Surrogate-model predictions

We ran surrogate HSE06 on the Li_Hf-F_i pair in monoclinic HfO2 (remark: shallow levels aren't counted) and found that its transition level below conduction band (-2/-4) is 3.16 eV.